| Compound | Symmetry | System | Method | Polycrystalline lattice thermal conductivity (100 nm grain size) [W/(m K)] |
|---|---|---|---|---|
| MgMn$_{2}$GaO$_{6}$ | Cm | absolute temperature 300 K | ML-r2SCAN+U | 7.1 |
| Co$_{6}$O$_{7}$(OH)$_{5}$ | P2$_{1}$/m | absolute temperature 300 K | ML-DFT (r2SCAN) | 15.9 |
| CaCoP2O7 | P-1 | at 300 K | ML-r2SCAN+U | 1.79 |
| SrSi3As2H2O10 | P21 | at 300 K | ML-DFT (r2SCAN) | 1.49 |
| olivine Fe$_{2}$SiS$_{4}$ | - | absolute temperature 300 K | ML-DFT (r2SCAN) | 1.75 |
| BeIn2SiN4 | I-42m | at 300 K | ML-DFT (r2SCAN) | 13.3 |
| TaSbO$_{5}$ | C2/c | absolute temperature 300 K | ML-DFT (r2SCAN) | 4.06 |
| AmNbO$_{4}$ | C2/c | absolute temperature 300 K | ML-DFT (r2SCAN) | 3.21 |
| Na$_{5}$PaS$_{5}$ | C2/m | absolute temperature 300 K | ML-DFT (r2SCAN) | 2.06 |
| KFePO$_{4}$ | Pnma | absolute temperature 300 K | ML-r2SCAN+U | 1.33 |
| Cu2SiSnHgSe3 | P-1 | at 300 K | ML-DFT (r2SCAN) | 0.50 |
| BaSrMgSbP | Cmc2$_{1}$ | absolute temperature 300 K | ML-r2SCAN+rVV10 | 1.73 |